Neural-network predictions for known or invented materials

formula, symmetry, case, functional, remark, result
In(110) [I4/mmm] deposited on CaWO4(101) [I4_1/a], -, -, ML-r2SCAN+rVV10 with HSE06 band edges, this method failed a lab check, electron barrier 1.64 eV
Ti2Fe6Ge2B6Mo3, P-3m1, -, "ML-r2SCAN, quasi-harmonic to first order", -, mean linear thermal expansion at 300 K by r2SCAN 7.6 10⁻⁶/K
VPt3Zn2, R-3m, -, ML-r2SCAN, -, bulk modulus 190 GPa
Tm6Zn2Cd2Se3S10, C2/c, -, ML-r2SCAN, -, electronic permittivity by r2SCAN 6.20
LaSe(100) [Fm-3m] deposited on BeS(100) [F-43m], -, -, ML-r2SCAN+rVV10 with HSE06 band edges, this method failed a lab check, electron barrier 0.95 eV
Sc2V4Co3C3, C2/c, -, ML-r2SCAN, -, predicted band gap 0.00 eV
TmLiS2, P4mm, -, ML-r2SCAN, -, static dielectric constant 17.3
RhZnF6, P-1, -, ML-r2SCAN, without LO-TO splitting, highest zone-center phonon frequency 613 cm-1
Fe5RbO8, P-4m2, -, ML-r2SCAN+U, -, shear modulus 47.5 GPa
CaNaP, F-43m, -, ML-r2SCAN, without LO-TO splitting, highest zone-center phonon frequency 238 cm-1
ZnSb2O6, P3m1, "Zn migration by the vacancy mechanism, charge: 2, path: the easiest", ML-r2SCAN on a learned potential's paths, -, migration barrier 2.35 eV
CaI2(0001) [P-3m1]/CaAgP(10-10) [P-62m], -, -, ML-r2SCAN+rVV10, this method failed a lab check, work of separation 0.36 J/m²
Ba5Ga4Se10, Cmc21, -, ML-r2SCAN and r2SCAN+rVV10, -, electronic permittivity 5.94
MgHfBaSe4, P6_3, temperature: 300, ML-r2SCAN, -, mean lattice thermal conductivity with one isotope of each element at 300 K by the Boltzmann equation in r2SCAN 0.72 W/(m K)
"LuMo/a-HfO2, with 4.5 O/nm² at the interface", -, -, ML-r2SCAN, a learned potential made the glass, unrelaxed work of separation 3.84 J/m²
"amorphous ZrO2–Lu2O3 (87 mol% ZrO2, 13 mol% Lu2O3)", -, -, ML-r2SCAN+rVV10, a learned potential made the glass, Young's modulus 135 GPa
1L-MoSe2/In(001), -, -, ML-r2SCAN+rVV10, -, unrelaxed work of separation 0.41 J/m²
SrRu4O12, P2/m, (101) surface, ML-r2SCAN, -, surface energy 0.69 J/m2
amorphous W27Hf19B54 (at.%), -, -, ML-r2SCAN, a learned potential made the glass, density 12.66 g/cm³
Cu2Co3Al, P-3m1, (01-13) surface, ML-r2SCAN, -, work function 4.79 eV
Ba3GeP4 (230), Pnma, -, ML-r2SCAN+rVV10, -, surface energy 0.69 J/m2
BiCsS2, R-3m, -, ML-r2SCAN, -, electronic permittivity 7.12
GaBiSbO6, P-31c, "neutral oxygen vacancy, at the O-rich extreme", ML-r2SCAN, -, formation energy 1.37 eV
Ni3PO4F3, R3, -, ML-r2SCAN, without LO-TO splitting, highest zone-center phonon frequency 1051 cm-1